| crystal | theory | electron barrier [eV] |
|---|---|---|
| antifluorite-type Na2O(111) with an Au(001) overlayer | ML-r²SCAN+rVV10 with HSE06 band edges | 2.60 |
| Os(0001) on SiC(110) (zinc blende structure) | ML-r²SCAN+rVV10 with HSE06 band edges | 0.76 |
| Pb(111) on BeO(11−20) (wurtzite structure) | ML-r²SCAN+rVV10 with HSE06 band edges | 4.61 |
| Pb(001) on BaO-ended BaZrO3(001) (cubic perovskite structure) | ML-r²SCAN+rVV10 with HSE06 band edges | 2.00 |
| Li-ended γ-LiAlO2-type LiAlO2(101) with an Ag(001) overlayer | ML-r²SCAN+rVV10 with HSE06 band edges | 2.90 |
| Sr-ended orthorhombic perovskite-type SrHfO3(010) with a Sb(0001) overlayer | ML-r²SCAN+rVV10 with HSE06 band edges | 3.81 |
| orthorhombic perovskite-type LaScO3(100) with a La(001) overlayer | ML-r²SCAN+rVV10 with HSE06 band edges | 1.26 |
| Be(0001) on MgO(110) (rock salt structure) | ML-r²SCAN+rVV10 with HSE06 band edges | 2.75 |
| K-ended cubic perovskite-type KMgF3(001) with a Rh(111) overlayer | ML-r²SCAN+rVV10 with HSE06 band edges | 5.82 |
| fluorite-type PbF2(110) with a Zn(0001) overlayer | ML-r²SCAN+rVV10 with HSE06 band edges | 2.15 |
| zircon-type YVO4(100) with a Sn(100) overlayer | ML-r²SCAN+rVV10 with HSE06 band edges | 0.29 |
| Mg(0001) on SiO2(001) (α-cristobalite structure) | ML-r²SCAN+rVV10 with HSE06 band edges | 2.45 |